Rough figures, taken from calculations and perturbed at random

3C-SiC, B_Si-O_C complex / approximate HSE06 / energy gain upon B_Si(-1) + O_C(+2) → B_Si–O_C(+1) 2.31 eV
wurtzite AlN (P63mc), C_N-Zr_Al complex / approximate HSE06 / pair binding energy (C_N(-1) + Zr_Al(0) → C_N–Zr_Al(-1)) -0.36 eV
β-Ga2O3 (C2/m), Ge at a site normally held by Ga immediately neighbouring substitutional Ti on the Ga site / approximate HSE06 / pair binding energy for a Fermi level at the conduction band's bottom -0.01 eV
quartz (SiO2) (P3221), nearest-neighbor pair of an O atom at an interstitial site and As on the Si site / approximate HSE06 / binding energy (positive if they attract) (As_Si(0) + O_i(-1) → As_Si–O_i(-1)) 3.42 eV
diamond cubic Si (Fd-3m), B_Si-Zn_Si complex / approximate HSE06 / fixed-charge binding energy (q = 0) 0.34 eV
bulk hexagonal BN, Mg_B substitutional defect and B occupying one N site on neighbouring sites / approximate HSE06 (remark: B_N–Mg_B(-3) has rearranged away from the named sites; B_N–Mg_B(-3) may not be converged) / binding energy of the -3 complex 0.19 eV
bixbyite In2O3, Mg on In's site next to W on In's site / approximate HSE06 / binding energy at E_F = mid-gap 1.4 eV
HfZrO4 (Pc), La on Zr's site next to interstitial H, an ordered alloy / approximate HSE06 / binding energy of the complex formed via La_Zr(-1) + H_i(-1) → La_Zr–H_i(-2) 0.25 eV
polar orthorhombic HfO2, 1NN complex of Zr occupying one Hf site with one C atom in place of a host O atom / approximate HSE06 / binding energy for E_F pinned at the conduction band's bottom -0.37 eV
InGaZnO4 (P2/m), Al_Ga-O_i pair, an ordered alloy / approximate HSE06 / binding energy (positive if they attract) (between neutral defects) 0.42 eV
quartz-type GeO2, nearest-neighbour configuration of a vacancy on the Ge sublattice and the Hf_Ge substitutional defect / approximate HSE06 (remark: the host may rearrange around Hf_Ge–v_Ge(+2); a lower state of Hf_Ge–v_Ge(+2) may be missing; v_Ge can rearrange into a lower defect) / binding energy (positive if they attract) (Fermi level at the host's own trapped hole's level) 2.33 eV
germanium, complex of substitutional P on the Ge site and substitutional Bi on the Ge site at nearest-neighbour separation / approximate HSE06 / fixed-charge binding energy for Bi_Ge(+1) + P_Ge(+1) → Bi_Ge–P_Ge(+2) -0.6 eV
wurtzite GaN, nearest-neighbor pair of carbon substituting for nitrogen and carbon replacing a gallium atom / approximate HSE06 / charge-conserving binding energy for C_Ga(+1) + C_N(-1) → C_Ga–C_N(0) 1.48 eV
cuprite Cu2O, Mg_Cu-Mg_Cu pair / approximate HSE06 (remark: the host may rearrange around Mg_Cu–Mg_Cu(0)) / energy released by the reaction Mg_Cu(0) + Mg_Cu(0) → Mg_Cu–Mg_Cu(0) 2.12 eV
zinc-blende AlAs, H atom at an interstitial site beside a vacant As site / approximate HSE06 / binding energy at E_F = the valence band's top 1.11 eV
rutile SnO2, Ta in place of one Sn atom paired with interstitial H / approximate HSE06 / binding energy (positive if they attract) (between neutral defects) -0.26 eV
monoclinic ZrO2, substitutional Hf on the Zr sublattice beside a Ge atom occupying a Zr site / approximate HSE06 / energy lowering upon pairing, Ge_Zr(-2) + Hf_Zr(0) → Ge_Zr–Hf_Zr(-2) -0.12 eV
rhombohedral LaAlO3, nearest-neighbour configuration of the F-on-O substitution and Ca occupying one La site / approximate HSE06 / pair binding energy (Ca_La(-1) + F_O(+1) → Ca_La–F_O(0)) 0.61 eV
diamond (C), O on C's site next to S on C's site / approximate HSE06 (remark: O_C–S_C(0) has rearranged away from the named sites) / binding energy (positive if they attract) (between neutral defects) 5.84 eV
hafnon (HfSiO4), nearest-neighbour pair of N on the O sublattice and a single Ti atom replacing Hf / approximate HSE06 / binding energy (attraction positive) for N_O(+3) + Ti_Hf(0) → N_O–Ti_Hf(+3) 1.37 eV
2H-WS2, complex of C on the S site and a vacant W site / approximate HSE06 / binding energy of the neutral pair 1.97 eV